Estimated by a model fitted to DFT

formula & symmetry & case & method & E$_{bind}$ (energy cost of separating the pair) for $\mathrm{Mn_{Hf}}$ (q = 0) + $\mathrm{H_{i}}$ (q = +1) ⇌ ($\mathrm{Mn_{Hf}}$–$\mathrm{H_{i}}$) (q = +1) [eV] \\
\hline
monoclinic HfO$_2$ & P2$_1$/c & defect pair of a hydrogen interstitial defect and manganese incorporated on the hafnium sublattice & surrogate HSE06 hybrid DFT & 0.25 \\